- Li2O (111)/ThOS (001) junction: ML-r2SCAN+rVV10 with HSE06 band edges VBM of Li2O relative to ThOS 0.9 eV
- hexagonal CdSe (10-10)/SrMg2As2 (10-11) junction: ML-r2SCAN+rVV10 with HSE06 band edges VBM of CdSe relative to SrMg2As2 -0.8 eV
- Fm-3m BaF2(110) on P21/c As2Te3(010): ML-r2SCAN+rVV10 with HSE06 band edges VBM of BaF2 relative to As2Te3 -3.8 eV
- R-3m Sb2Te3(0001) on Fd-3m Si(111): ML-r2SCAN+rVV10 with HSE06 band edges VBM of Sb2Te3 relative to Si 0.4 eV